Machine-learning estimates, not calculations

Calculations on a vacancy of Al next to interstitial Cr in wurtzite AlN (space group P63mc) with ML-estimated hybrid DFT (HSE06) yield a pairing energy (neutral pair from neutral constituents, positive if bound) of 6.94 eV.
Calculations on gallium-site hafnium complexed with gallium-site carbon in gallium nitride with surrogate hybrid DFT (HSE06) yield a pairing energy (C_Ga• + Hf_Ga• + 2 e⁻ -> (C_Ga–Hf_Ga)×, positive if bound) of 0.73 eV.
With estimated hybrid DFT (HSE06), we obtain for oxygen-site sulfur complexed with silicon-site hafnium in alpha-quartz silica (remark: shallow levels aren't counted) a transition level ε(3+/2+) measured from the VBM of 0.47 eV.
Calculations on Nb on Zr's site next to interstitial K in monoclinic ZrO2 (space group P21/c) with ML-predicted hybrid DFT (HSE06) (remark: shallow levels aren't counted) yield a transition level ε(2+/+) measured from the VBM of 3.59 eV.
Calculations on indium-site molybdenum complexed with indium-site beryllium in cubic indium oxide with surrogate hybrid DFT (HSE06) yield a pairing energy (Be_In′ + Mo_In••• -> (Be_In–Mo_In)••, positive if bound) of 1.49 eV.
With ML-hybrid DFT (HSE06), we obtain for gallium-site phosphorus complexed with oxygen-site chlorine in beta-gallium oxide a pairing energy (Cl_O• + P_Ga•• -> (Cl_O–P_Ga)•••, positive if bound) of -1.14 eV.
With ML-estimated hybrid DFT (HSE06), we obtain for indium-site niobium complexed with phosphorus-site fluorine in indium phosphide a pairing energy (EF at midgap, positive if bound) of 0.38 eV.
With ML-estimated hybrid DFT (HSE06), we obtain for Y on Hf's site next to interstitial Li in monoclinic HfO2 (space group P21/c) (remark: shallow levels aren't counted) a transition level ε(−/2−) measured from the VBM of 5.6 eV.
Calculations on the oxygen vacancy complexed with beryllium-site niobium in wurtzite beryllium oxide with estimated hybrid DFT (HSE06) yield a pairing energy (Nb_Be′ + V_O′ -> (Nb_Be–V_O)′′, positive if bound) of 4.79 eV.
Calculations on Mg on Sn's site next to interstitial F in rutile SnO2 (space group P42/mnm) with ML-estimated hybrid DFT (HSE06) (remark: shallow levels aren't counted) yield a transition level ε(+/0) measured down from the CBM of 2.42 eV.
With ML-hybrid DFT (HSE06), we obtain for an oxygen self-interstitial complexed with aluminum-site phosphorus in alpha-alumina a pairing energy (P_Al× + Oᵢ′′ -> (P_Al–Oᵢ)′′, positive if bound) of 1.5 eV.
With surrogate hybrid DFT (HSE06), we obtain for Cl on Te's site next to Fe on Cd's site in zinc-blende CdTe (space group F-43m) a pairing energy (EF at midgap, positive if bound) of 0.25 eV.